Every entry in this file is a machine-learned estimate of what the listed functional would return, not a calculated or measured result. Some random noise has been added.

ML-predicted r²SCAN | a single C atom replacing Si at the interface of TiCu2Al on Si(111) (remark: an idealized interface) | segregation energy | -1.10 eV
Entry for Nb(110) in contact with delafossite-structured PtCoO2(01-12) across an interface containing 5.8 atoms of C per square nanometre (remark: not checked against measurements): ML-predicted r²SCAN relaxed adhesion energy (work per area to split the interface, minimized over which surface keeps the impurity) = 2.65 J/m².
ML-predicted r²SCAN puts the dopant segregation energy (best interface site relative to the semiconductor interior, negative if the interface is preferred) for Ge on a host lattice site where Pt3In meets Si(110) (remark: an idealized interface) at about 0.37 eV.
Evaluating the interfacial dopant segregation energy for one N atom in an interstitial position in the interfacial region of a-Al2Si2O7/Ge(001) (remark: an idealized interface; a learned potential made the glass) with ML-predicted r²SCAN gives about -0.5 eV.
Our ML-predicted HSE estimate of the binding energy E_b (energy released on pairing) for neutral pair from neutral constituents for Hf on Si's site next to interstitial Cl in diamond cubic Si (Fd-3m) is 2.1 eV.
If you need the cumulative binding energy for a monovacancy with two Ga and one Bi substituted in its first shell in diamond-cubic Ge (Fd-3m) (remark: all defects neutral), ML-predicted HSE gives 2.7 eV.
This section concerns spinel-structured MgGa2O4(001) coated with Rh(001), with Ti at a coverage of 0.60 ML at the boundary (remark: this method failed a lab check: a work of adhesion's change between two substrates), whose relaxed separation work (lower of the values for leaving the impurity on the film or on the substrate) in ML-predicted r2SCAN+rVV10 is 3.52 J/m².
In the ML-predicted r2SCAN+rVV10 description of Pt(001) deposited over 2.0e14 atoms/cm² of Cl on rutile-structured RuO2(110) (remark: this method has passed no lab check, and failed one on pairs that react), the interfacial work of separation is 1.1 J/m².
